K3Ta3O6(BiO3)2 (#189); ML-r2SCANh; enthalpy of formation: -2.47 eV atom⁻¹
(10-11) La2In10Sb3Se7 surface (#194); ML-r2SCAN; work function φ: 4.20 eV